## Si/a-Sm0.7Al0.3O1.5 interface
ML-r2SCAN with hybrid band edges results
remark: a learned potential made the glass; this method failed a lab check; 4f levels left out
electron barrier: 1.81 eV

## ML WSe2/a-Nd0.8Ca0.2O1.4 interface
ML-r2SCAN with hybrid band edges results
remark: a learned potential made the glass; this method failed a lab check; 4f levels left out
electron barrier: 2.76 eV

## amorphous Er0.6Zr0.4O1.7 on GaN
ML-r2SCAN with hybrid band edges results
remark: a learned potential made the glass; this method failed a lab check; 4f levels left out
electron barrier: 1.50 eV

## GaN/a-Si0.6Pr0.4O1.8 interface
ML-r2SCAN with hybrid band edges results
remark: a learned potential made the glass; this method failed a lab check; 4f levels left out
electron barrier: 2.94 eV

## amorphous Lu0.7Al0.3O1.5 on GaN
ML-r2SCAN with hybrid band edges results
remark: a learned potential made the glass; this method failed a lab check
electron barrier: 1.67 eV

## amorphous B0.7Al0.3O1.09N0.27 on SiGe
ML-r2SCAN with hybrid band edges results
remark: a learned potential made the glass; this method failed a lab check
electron barrier: 3.28 eV

## ML MoS2/a-SrHfO3 interface
ML-r2SCAN with hybrid band edges results
remark: a learned potential made the glass; this method failed a lab check
electron barrier: 3.51 eV

## ML WS2/a-Nd0.7Ba0.3O1.65 interface
ML-r2SCAN with hybrid band edges results
remark: a learned potential made the glass; this method failed a lab check; 4f levels left out
electron barrier: 3.18 eV

## GaN/a-Zn0.7Sr0.3O interface
ML-r2SCAN with hybrid band edges results
remark: a learned potential made the glass; this method failed a lab check
electron barrier: 0.02 eV

## Ga2AsP/a-Lu0.9Sn0.1O0.94N0.4 interface
ML-r2SCAN with hybrid band edges results
remark: a learned potential made the glass; this method failed a lab check
electron barrier: 0.61 eV

## ML MoSe2/a-InTaO4 interface
ML-r2SCAN with hybrid band edges results
remark: a learned potential made the glass; this method failed a lab check
electron barrier: 0.25 eV

## InGaP2/a-Al0.8La0.2O1.5 interface
ML-r2SCAN with hybrid band edges results
remark: a learned potential made the glass; this method failed a lab check
electron barrier: 2.32 eV

## 4H-SiC/a-Lu0.6Sr0.4O0.79N0.34 interface
ML-r2SCAN with hybrid band edges results
remark: a learned potential made the glass; this method failed a lab check
electron barrier: -0.39 eV

## 4H-SiC/a-TmO1.29N0.14 interface
ML-r2SCAN with hybrid band edges results
remark: a learned potential made the glass; this method failed a lab check; 4f levels left out
electron barrier: -0.04 eV

## ML MoS2/a-Zr0.6Be0.4O1.6 interface
ML-r2SCAN with hybrid band edges results
remark: a learned potential made the glass; this method failed a lab check
electron barrier: 2.30 eV

## GaN/a-Dy0.6In0.4O1.5 interface
ML-r2SCAN with hybrid band edges results
remark: a learned potential made the glass; this method failed a lab check; 4f levels left out
electron barrier: -0.27 eV

## Ge/a-HfO2 interface
ML-r2SCAN with hybrid band edges results
remark: a learned potential made the glass; this method failed a lab check
electron barrier: 2.70 eV

## amorphous Tb0.9In0.1O1.5 on GaSb
ML-r2SCAN with hybrid band edges results
remark: a learned potential made the glass; this method failed a lab check; 4f levels left out
electron barrier: 1.59 eV

## GaAs/a-BO0.6N0.6 interface
ML-r2SCAN with hybrid band edges results
remark: a learned potential made the glass; this method failed a lab check
electron barrier: 3.56 eV

## amorphous Sn0.6Nb0.4O2.2 on 4H-SiC
ML-r2SCAN with hybrid band edges results
remark: a learned potential made the glass; this method failed a lab check
electron barrier: -0.79 eV

## GaN/a-Y0.6Sr0.4O1.3 interface
ML-r2SCAN with hybrid band edges results
remark: a learned potential made the glass; this method failed a lab check
electron barrier: 1.40 eV

## GaN/a-In0.6Sn0.4O1.7 interface
ML-r2SCAN with hybrid band edges results
remark: a learned potential made the glass; this method failed a lab check
electron barrier: -1.41 eV

## ML WSe2/a-Sc0.7La0.3O1.5 interface
ML-r2SCAN with hybrid band edges results
remark: a learned potential made the glass; this method failed a lab check
electron barrier: 2.65 eV

## ML MoTe2/a-Hf0.8Ti0.2O2 interface
ML-r2SCAN with hybrid band edges results
remark: a learned potential made the glass; this method failed a lab check
electron barrier: 1.15 eV

## amorphous Tb0.8Si0.2O1.6 on 4H-SiC
ML-r2SCAN with hybrid band edges results
remark: a learned potential made the glass; this method failed a lab check; 4f levels left out
electron barrier: 0.65 eV

## ML MoSe2/a-La0.9Be0.1O1.45 interface
ML-r2SCAN with hybrid band edges results
remark: a learned potential made the glass; this method failed a lab check
electron barrier: 3.44 eV

## 4H-SiC/a-Si0.9B0.1S1.95 interface
ML-r2SCAN with hybrid band edges results
remark: a learned potential made the glass; this method failed a lab check
electron barrier: 1.80 eV

## amorphous Sn0.8Ti0.2O2 on 4H-SiC
ML-r2SCAN with hybrid band edges results
remark: a learned potential made the glass; this method failed a lab check
electron barrier: -1.48 eV

## GaN/a-Ge0.9La0.1O1.95 interface
ML-r2SCAN with hybrid band edges results
remark: a learned potential made the glass; this method failed a lab check
electron barrier: 1.04 eV

## GaN/a-B0.6Dy0.4O2.1 interface
ML-r2SCAN with hybrid band edges results
remark: a learned potential made the glass; this method failed a lab check; 4f levels left out
electron barrier: 3.22 eV

## ML MoS2/a-La0.8Y0.2O1.29N0.14 interface
ML-r2SCAN with hybrid band edges results
remark: a learned potential made the glass; this method failed a lab check
electron barrier: 3.01 eV

## InAs/a-Ge0.9La0.1O1.95 interface
ML-r2SCAN with hybrid band edges results
remark: a learned potential made the glass; this method failed a lab check
electron barrier: 2.23 eV